# Neural-network predictions

| crystal | symmetry | case | functional | remark | result |
|---|---|---|---|---|---|
| Ba7Mg2Cu10Ge7Pt4 | P-6m2 | - | ML-DFT (r2SCAN) | - | reflectance (λ = 650 nm) 51.9 % |
| Ag1 B7 Ni21 Pt12 | Imma | - | ML-DFT (r2SCAN) | - | visible light transmittance of a 10 nm film 22.7 % |
| I-42d MgGeAs2(100) on P63/mmc MoSe2(0001) | - | - | ML-r2SCAN+rVV10 | - | minimum interfacial distance 2.93 Å |
| B4 Ni4 Sc2 Y1 | Immm | - | ML-DFT (r2SCAN) | - | unscreened plasma energy of the conduction electrons 3.17 eV |
| Fe1 In7 O8 Ta1 | Immm | - | ML-DFT (r2SCAN) | - | crystal density 6.95 g/cc |
| hcp Er (0001)/trigonal Mg₄Ta₂O₉ (0001) contact | - | - | ML-r2SCAN+rVV10 with HSE06 band edges | this method failed a lab check; 4f levels left out | p-type Schottky barrier height 5.17 eV |
| Ba1 Ca2 Se3 | P3̄m1 | - | ML-DFT (r2SCAN) | - | n_max − n_min 0.016 |
| Al2 Ge1 N4 Zn1 | I4̄2m | H at an interstitial site, in the growth that favours it most | ML-r2SCAN with HSE06 band edges | further charges may be stable | energy of formation for net charge +1 with the electron chemical potential at the VBM -0.45 eV |